Estimated by a model fitted to DFT

| Formula | System | Theory | Migration barrier [eV] |
|---|---|---|---|
| 3C-silicon carbide | V_C-mediated Sn_C diffusion, +2 charge state | ML-DFT (r2SCAN) | 6.51 |
| corundum alumina | V_Al-mediated Nb_Al diffusion, -2 charge state | ML-predicted hybrid DFT (HSE06) | 2.62 |
| wurtzite zinc oxide | iodine interstitial migration, -1 charge state | ML-DFT (r2SCAN) | 0.92 |
| tetragonal zirconia | carbon interstitial migration, +4 charge state | ML-DFT (r2SCAN) | 1.47 |